These calculated values have been blurred a little, so none is exact

| formula | symmetry | system | method | remark | result |
|---|---|---|---|---|---|
| baddeleyite-type HfO2 | - | nearest-neighbour pair of the Ti-on-Hf substitution and interstitial F | approximate HSE06 | the host may rearrange around Ti_Hf–F_i(0); Ti_Hf–F_i can rearrange into a lower defect | thermodynamic 0/-1 level above the valence band 1.44 eV |
| zinc-blende AlAs | F-43m | Si substituting for Al next to Te on the As site | approximate HSE06 | - | position of the +2/0 level above the VBM 1.12 eV |